Estimates, from a fitted model

Columns: ML-estimated elastic stiffness constant C11 [GPa]; ML-estimated Debye temperature [kelvins]; ML-estimated bulk modulus [GPa]; ML-estimated thermal conductivity [W/(m K)]
Rb3Cd2AsF12 54 233 32.1 1.18
Zr<sub>3</sub>Si 200 312 115 6.6
Ru<sub>0.1</sub>Pt<sub>0.9</sub> 350 243 273 40.3
OS 18 205 9.1 4.33
Bi<sub>1.98</sub>Al<sub>0.02</sub>Te<sub>3</sub> 69 159 33.9 1.36
Ag<sub>0.9</sub>Cu<sub>0.1</sub>Br 49 142 35.8 0.414
Ca<sub>0.28</sub>Zn<sub>0.72</sub>O 150 387 109 6.0
Tm0.9Bi0.1 90 184 51 5.7
RuAl<sub>5</sub> 200 452 118 14.9
In3Al0.4B0.6O6 260 439 169 3.88
rhombohedral CaNiC<sub>2</sub>O<sub>6</sub> (R-3, no. 148) 220 560 104 5.0
Tm<sub>0.912</sub>In<sub>0.048</sub>Te 130 183 58 6.4
Zr<sub>2</sub>Dy<sub>2</sub>O<sub>7</sub> 310 517 169 1.94
Pr<sub>0.98</sub>Fe<sub>0.02</sub> 48 149 29.3 8.1
Cd2Ge 90 231 59 12.1
Co<sub>0.38</sub>Ir<sub>0.62</sub>Se<sub>1.63</sub> 150 254 100 3.06
KCaF<sub>3</sub> (potassium calcium fluoride) 110 419 50 4.44
Sm<sub>0.96</sub>Y<sub>0.04</sub> 59 168 37.3 7.5
Sm<sub>0.2</sub>Gd<sub>1.8</sub>O<sub>3</sub> 210 378 137 3.34
cubic Fe<sub>0.32</sub>Ni<sub>0.68</sub> (Fm-3m, no. 225) 230 448 174 129
O5P4 (I4/m) 39 325 17.4 5.8
tetragonal Ca<sub>2</sub>P<sub>6</sub>Rh<sub>7</sub> (P-42<sub>1</sub>m, no. 113) 260 374 150 18.3